Estimated by a model fitted to DFT

Q: What does ML-estimated r²SCAN+rVV10 give for hexagonal CuS(0001) on cubic LiZn(111)?
A: The work of separation is 1.63 J/m².

Task: estimate the ML-estimated r²SCAN+rVV10 result for Fm-3m Rh(110) on Cmcm ZrSi2(021).
Answer: work of separation 4.81 J/m²

Q: What does ML-estimated r²SCAN+rVV10 give for cubic Fe(110) on trigonal SrMg₂Sb₂(101̄1) (remark: this method failed a lab check: work of separation)?
A: The work of separation is 1.53 J/m².

Task: estimate the ML-estimated r²SCAN+rVV10 result for BaO(110) covered by Cu(001) (remark: this method failed a lab check: a work of adhesion's change between two substrates).
Answer: work of separation 1.1 J/m²

Q: What does ML-estimated r²SCAN+rVV10 give for tetragonal FeNi(101) on orthorhombic Rb₂PtS₂(011) (remark: this method failed a lab check: work of separation)?
A: The work of separation is 0.92 J/m².

Q: What does ML-estimated r²SCAN+rVV10 give for hexagonal Co(101̄0) on trigonal CaI₂(0001) (remark: this method failed a lab check: work of separation)?
A: The work of separation is 0.39 J/m².

Task: estimate the ML-estimated r²SCAN+rVV10 result for cubic Ge(111) on tetragonal HfO₂(100).
Answer: work of separation 1.01 J/m²

Task: estimate the ML-estimated r²SCAN+rVV10 result for PbWO₄(101) covered by Sr(111) (remark: this method failed a lab check: a work of adhesion's change between two substrates).
Answer: work of separation 1 J/m²

Q: What does ML-estimated r²SCAN+rVV10 give for tetragonal CaHBr(001) on rhombohedral CuCrO₂(11̄02)?
A: The work of separation is 0.33 J/m².

Q: What does ML-estimated r²SCAN+rVV10 give for C2/m MnPS3(001) on P-3c1 Mg4Nb2O9(0001)?
A: The work of separation is 0.42 J/m².

Q: What does ML-estimated r²SCAN+rVV10 give for Pm-3m SrTl(110) on Pm-3m Ca3SnO(110) (remark: this method failed a lab check: work of separation)?
A: The work of separation is 0.8 J/m².

Q: What does ML-estimated r²SCAN+rVV10 give for monoclinic Ba₂Bi₂O₅(100) on orthorhombic Cu₂CdSiS₄(010)?
A: The work of separation is 0.61 J/m².